{"compound": "LaSbSiO6", "space_group": "P312", "method": "ML-r²SCAN", "shear modulus μ [GPa]": 70}
{"compound": "MnScAl", "space_group": "P4/nmm", "method": "ML-r²SCAN", "shear modulus μ [GPa]": 48.7}
{"compound": "NaFe₄Si₈", "space_group": "P4/mmm", "method": "ML-r²SCAN", "shear modulus μ [GPa]": 88}
{"compound": "PbSn2O2(PO4)2", "space_group": "P-1", "method": "ML-r2SCAN+U", "shear modulus μ [GPa]": 43.3}
{"compound": "TbCoGa₅", "space_group": "P4/mmm", "method": "ML-r²SCAN", "shear modulus μ [GPa]": 64}
{"compound": "Rb₃TcO₅", "space_group": "P2₁", "method": "ML-r²SCAN", "shear modulus μ [GPa]": 10.2}
{"compound": "Sc2ZrAl6", "space_group": "P6/mmm", "method": "ML-r²SCAN", "shear modulus μ [GPa]": 78}
{"compound": "Ti6MnTe2", "space_group": "P-62m", "method": "ML-r²SCAN", "shear modulus μ [GPa]": 58}
{"compound": "CsMg(BF4)3", "space_group": "R-3c", "method": "ML-PBEsol", "shear modulus μ [GPa]": 9.2}
{"compound": "ReRuOsIr", "space_group": "Amm2", "method": "ML-r²SCAN", "shear modulus μ [GPa]": 245}
{"compound": "SmRu2Si2", "space_group": "P4/nmm", "method": "ML-r²SCAN", "shear modulus μ [GPa]": 62}
{"compound": "Sc₃Cu₅Sn₄S₂", "space_group": "P3", "method": "ML-r²SCAN", "shear modulus μ [GPa]": 39.8}
{"compound": "Ag₂AsSe₅", "space_group": "P1", "method": "ML-r2SCAN+rVV10", "shear modulus μ [GPa]": 9.6}
{"compound": "YCr₄InAg₂O₁₆", "space_group": "P1̄", "method": "ML-r2SCAN+U", "shear modulus μ [GPa]": 22.5}
{"compound": "Ta2Nb5Si5B6", "space_group": "R-3m", "method": "ML-r²SCAN", "shear modulus μ [GPa]": 150}
{"compound": "CaSnGe", "space_group": "P4/nmm", "method": "ML-r²SCAN", "shear modulus μ [GPa]": 21.0}